# Learned estimates of DFT results for real and hypothetical materials (not simulated directly)

## rhombohedral N3Ra5 (R-3m)
ML-DFT (PBEsol) results
phonon-limited resistivity at 300 K: 109 μΩ cm

## monoclinic BeLiP (P21/c), T/K = 300
ML-DFT (r2SCAN) results
isotopically pure lattice thermal conductivity: 7 W/(m K)